Predictions of a model fitted to DFT for real and hypothetical materials:

ML-r2SCAN with HSE06 band edges run on orthorhombic NdMg₂NbN₄ (Pmn2₁), antisite Nb on the Mg sublattice (Nb_Mg), in the growth that favours it most (remark: further charges may be stable) finished: formation energy in the 0 charge state with the Fermi level at the valence band maximum = 3.31 eV
ML-r2SCAN+rVV10 with HSE06 band edges run on monoclinic Rb₃BAs₂ (C2/c), B self-interstitial (Bᵢ), in the growth that favours it most (remark: further charges may be stable) finished: formation energy in the 0 charge state with the Fermi level at the valence band maximum = 2.83 eV